Estimates, from a fitted model

# ML-estimated average volume per atom [Å^3]; ML-estimated CTE [10⁻⁶/K]; ML-estimated energy of formation [eV/atom]
Nd2K3B2As3O15 = 13.92 14 -2.5
MoNdClO3 = 15.47 11 -2.7
MgCaK2P2O8 = 12.79 15 -2.9
CsGeBi0.94As0.06S4 = 28.6 21 -0.71
Ge6Ag7F31 = 13.97 20 -2.2
monoclinic NiTiP2O8 (C2/m) = 11.36 7.5 -2.5
KGaH9C2N = 11.24 31 -0.24
Re3Cs3S4Cl4 = 29.8 30 -1.2